Estimates, from a fitted model

ML-estimated volume per atom V₀ [Å³]:
CuGe2O7Sr2: 14.8
intermetallic Ru0.8Rh0.2: 13.6
lithium aluminum iodide LiAlI4: 38
AlF6H8LiN2 [Fm-3m]: 7.8
barium terbium chloride BaTbCl5 [C2/c]: 27
copper gold fluoride CuAu2F8: 13.9
BiCa5FNaO11: 13.7
cadmium copper nitride CdCu3N: 12.6